sodium fluoride (NaF) (#11) was studied in ML-r²SCAN, where its predicted Eg equals 7.23 eV. K2C2O4·H2O (#15) was studied in ML-r²SCAN, where its isotropic average of the lattice thermal conductivity tensor at 300 K without isotopic disorder (phonon Boltzmann equation, r2SCAN meta-GGA) equals 0.99 W/m·K.